# Properties predicted by machine learning for real and hypothetical materials (not first-principles results)

(C,Y)Ox-inserted amorphous SiO2/HfO2 (inserted cations: 50% C, 50% Y)
functional: ML-DFT (r2SCAN)
remark: a learned potential made the glass; this method failed a lab check; the HfO2 is largely crystalline
change in threshold voltage: -0.42 V

amorphous SiO2/HfO2 with an oxide layer of 50% Cs and 50% Dy
functional: ML-DFT (r2SCAN)
remark: a learned potential made the glass; this method failed a lab check; the HfO2 is largely crystalline
change in threshold voltage: -1.16 V

amorphous SiO2/HfO2 interface with 10.9×10¹⁴ cerium atoms per cm² added as an oxide layer
functional: ML-DFT (r2SCAN)
remark: a learned potential made the glass; this method failed a lab check; the HfO2 is largely crystalline
change in threshold voltage: -0.49 V

amorphous SiO2/HfO2 interface with 10.9×10¹⁴ cations per cm² (50% Ta, 50% Zr) added as an oxide layer
functional: ML-DFT (r2SCAN)
remark: a learned potential made the glass; this method failed a lab check; the HfO2 is largely crystalline
change in threshold voltage: -0.12 V